At the ML-r²SCAN level, a neutral Se-site vacancy (VSe) in CdCaSe2 (space group R-3m, #166) (at the Se-rich extreme) shows a defect formation enthalpy ΔHf of 3.38 eV.
At the ML-r²SCAN+rVV10 level, V2B3 (010) deposited on Ni2Ge (101), coincidence cell 3 (remark: this method failed a lab check) shows an interfacial work of separation of 4.41 J/m2.
According to ML-r²SCAN with HSE06 band edges, a film of Ti2Cu3 on CdTe (001) (remark: this method failed a lab check) has an n-type SBH of 0.32 eV.
At the ML-r²SCAN with HSE06 band edges level, Li on Zn's site in BaZn2As2 (space group Pnma) (remark: further charges may be stable) shows a charge-state transition level (−/0) referenced to the VBM of 0.02 eV.
According to ML-r²SCAN, Al7U4Si5 (space group I4/mmm, #139) has a ħω_p of 2.37 eV.
According to ML-r²SCAN, Cr8Dy3TbSb4O24 (space group Fm-3m, #225) has an electron band mass of 2.15 m_0.
According to ML-HSE06, a substitutional Mg impurity at the La site (MgLa) in Ag2La2O2TeSe (space group P4mm, #99) (remark: further charges may be stable) has a charge-state transition level (−/0) referenced to the VBM of 0.00 eV.
According to ML-r²SCAN, OPd2Si2 (space group I4/mmm, #139) (remark: without LO-TO splitting) has an ω_max(Γ) of 759 cm-1.